1. PrCuPO₄ (P-1, No. 2): ML-r2SCAN meta-GGA vibrational free energy (100 K) 73.2 meV/atom
2. InAgGeTe₂S (P1, No. 1): ML-r2SCAN+rVV10 vibrational free energy (100 K) 14.8 meV/atom
3. TlHSeO2 (Pnna): ML-r2SCAN meta-GGA vibrational free energy (100 K) 90.0 meV/atom
4. Li3Be3AlGeTe8 (P-1): ML-r2SCAN+rVV10 vibrational free energy (100 K) 32.7 meV/atom
5. LaRh₂Sr₂ (I4/mmm, No. 139): ML-r2SCAN meta-GGA vibrational free energy (100 K) 6.9 meV/atom
6. calcium selenate (CaSeO₄) (P2₁/c, No. 14): ML-r2SCAN meta-GGA vibrational free energy (100 K) 69.7 meV/atom
7. Ni20Ga3B6 (Fm-3m): ML-r2SCAN meta-GGA vibrational free energy (100 K) 48.3 meV/atom
8. AgBiNi₂F₈ (I422, No. 97): ML-r2SCAN meta-GGA vibrational free energy (100 K) 40.7 meV/atom
9. CuNbO₂ (P6₃/mmc, No. 194): ML-r2SCAN meta-GGA vibrational free energy (100 K) 61.4 meV/atom
10. Hf₂NaNiSn₂ (I-42d, No. 122): ML-r2SCAN meta-GGA vibrational free energy (100 K) 21.4 meV/atom
11. TlSr₂(OH)₇ (C2/c, No. 15): ML-r2SCAN meta-GGA vibrational free energy (100 K) 154.7 meV/atom
12. CuGeAs₂ (I-42d, No. 122): ML-r2SCAN+rVV10 vibrational free energy (100 K) 25.8 meV/atom